The following values are all machine-learning estimates of the named functional's results, rather than calculations or measurements. Some random noise has been added.

In this work, the neutral-pair binding energy for a complex of a single S atom replacing Ge and a substitutional S atom at nearest-neighbour separation in Ge at the ML-estimated HSE06 level is about 1.4 eV.
For the binding energy (drop in energy from two distant neutral defects to one neutral pair) for the 1NN complex of C substituting for O with a vacancy left by a missing La atom in LaAlO3 (R-3c), the ML-estimated HSE06 value is 1.56 eV.
Density functional theory with ML-estimated HSE06 puts the binding energy (separated minus paired, all defects neutral) for the O interstitial adjacent to interstitial Mn in C (Fd-3m) at 5.6 eV.
Using ML-estimated HSE06, we find that the complex binding energy (sum of the two neutral formation energies minus that of the neutral pair) for substitutional Bi on the W site with an extra Pd atom between lattice sites as its nearest neighbour in bulk 2H-WS2 is 1.74 eV.
Evaluating the relaxed work of separation for NiAl(110) on N-ended TaN(11-21) (ε-TaN structure) with H at an areal density of 12.9 nm^-2 where the two meet (remark: not checked against measurements) with ML-estimated r2SCAN gives 1.22 J/m².
Using ML-estimated r2SCAN, we find that the relaxed film-substrate work of separation for a film of Os(0001) on B-ended aluminium diboride-type TiB2(0001) with C at 14.4 atoms per nm² at the interface (remark: not checked against measurements) is 2.7 J/m2.
According to ML-estimated r2SCAN, the segregation energy per atom (most stable interface position minus a position inside the semiconductor) for an extra Cu atom between lattice sites at the boundary between Si(111) and a film of PdGe (MnP type) (remark: an idealized interface) equals about -1.51 eV.
According to ML-estimated HSE06, the incremental interstitial binding energy for a dopant-vacancy complex of composition P4V in Si (Fd-3m) after capturing a single Cu interstitial (remark: all defects neutral) equals 3.6 eV.
In the ML-estimated r2SCAN description of an interstitial vanadium atom at the Ta2Ni/Si(001) interface (remark: an idealized interface), the minimum segregation energy (interface minus semiconductor interior, at the most favourable site) is about -2.1 eV.
ML-estimated HSE06 puts the pair dissociation energy (energy needed to split the neutral pair into isolated neutral defects) for the Mo_In substitutional defect and one F atom in an interstitial position in adjacent positions in the In0.5Ga0.5As, with In and Ga in alternate (001) planes (the real alloy is mostly random) lattice at 1.19 eV.
Entry for B on the Ge sublattice at the PdH/Ge(110) interface (remark: an idealized interface): ML-estimated r2SCAN bulk-to-interface segregation energy = about 0.1 eV.
For B-ended HfB2(0001) (aluminium diboride structure) covered first with 2.9 B atoms per square nanometre and then with Cd(0001) (remark: this method has passed no lab check, and failed one on pairs that react), the ML-estimated r2SCAN+rVV10 relaxed separation energy per unit area is about 1.3 J/m2.
The table lists the ML-estimated r2SCAN segregation energy (minimum dopant energy over interface sites minus its energy within the semiconductor) for the Al interstitial at the interface of Gd3Si5 (AlB2 type with ordered vacancies) on SiGe(001) (remark: an idealized interface) as about -3.5 eV.
What does ML-estimated r2SCAN give for the best-site segregation energy of a single N atom replacing Ge at the interface of PtIn2 on Ge(110) (remark: an idealized interface)? about -2.0 eV.
